Estimates, from a fitted model

The ML-estimated formation enthalpy of YbSBr (#166) is -2.24 eV/at..